Approximate values: calculated results with some random noise added.

Approximate HSE 3D migration barrier for diffusion of As-site Sb via As vacancies in zinc blende AlAs (q = +1) (remark: The lowest form's or the saddle's largest moves, in the smaller cell and then in HSE06, add up to over 0.8 Å, so HSE06's value is less sure): 2.7 eV.
In the approximate r²SCAN description of Hf migration by the vacancy mechanism in GaSb (F-43m, zinc-blende, on Ga's site, paired with a vacancy of Ga, charge -2) (remark: At the lowest form or the saddle a carrier is only weakly bound, and spreads over much of the supercell), the 3D migration barrier is 2.06 eV.
If you need the 3D migration barrier for Ru migration by the vacancy mechanism in NiSi2 (Fm-3m, fluorite-type, on Ni's site, paired with a vacancy of Ni) (remark: The final single points moved r2SCAN's barrier by +0.33 eV, so it depends on the k-points, or on which electronic state a run finds; In r2SCAN the search met a form with two or more host atoms on other elements' sites, 2.3 eV under the path's top; The r2SCAN search in 96 sites also met a path whose top is at only about 3.0 eV), approximate r²SCAN gives 4.02 eV.
Using approximate r²SCAN, we find that the migration energy barrier E_m parallel to the (0 0 1) plane for interstitial Br diffusion in bulk 2H-WSe2 (q = -1) (remark: r2SCAN's barrier changed by -0.36 eV from the smaller supercell to the larger, so it may not be converged in the cell's size) is about 1.87 eV.
Entry for diffusion of O-site N via O vacancies in bixbyite Y2O3 (q = -1) (remark: At the highest saddle the closed shell isn't the lowest electronic state): approximate r²SCAN 3D migration barrier = 2.46 eV.
This section concerns Sn migration by the interstitial mechanism in ZnS (F-43m, zinc-blende, charge +2) (remark: In r2SCAN a form with the displaced host atom further from the guest, or the host further rearranged, lies up to 0.2 eV below the lowest compact form), whose 3D migration barrier in approximate HSE is 0.83 eV.
Modelling interstitial Ti diffusion in zircon-type HfSiO4 (q = +4) (remark: r2SCAN's barrier changed by +0.55 eV from the smaller supercell to the larger, so it may not be converged in the cell's size) with approximate r²SCAN, one finds that the migration energy along [0 0 1] is 0.95 eV.
We report the approximate HSE migration energy along [0 1 0] for La migration by the interstitial mechanism in Ga2O3 (C2/m, β-phase, charge +3) (remark: r2SCAN's barrier changed by +0.32 eV from the smaller supercell to the larger, so it may not be converged in the cell's size; In r2SCAN a form with the displaced host atom further from the guest, or the host further rearranged, lies up to 0.8 eV below the lowest compact form; The r2SCAN search in 90 sites also met a path whose top is at only about 1.1 eV) as 1.25 eV.
We consider interstitial S diffusion in ordered ferroelectric Hf0.5Zr0.5O2 (q = -2) (remark: In r2SCAN a form with the displaced host atom further from the guest, or the host further rearranged, lies up to 0.2 eV below the lowest compact form), for which the approximate HSE migration energy barrier E_m parallel to the (0 1 0) plane is 1.4 eV.
For the migration energy barrier E_m parallel to the (0 0 1) plane for interstitial N diffusion in bulk 2H-WSe2 (q = 0, unpaired electrons: 1), the approximate r²SCAN value is 1.92 eV.
When interstitial Cr diffusion in bixbyite In2O3 (q = +3, unpaired electrons: 3) (remark: r2SCAN's barrier changed by -0.30 eV from the smaller supercell to the larger, so it may not be converged in the cell's size) is treated with approximate r²SCAN, the 3D migration barrier is 1.83 eV.
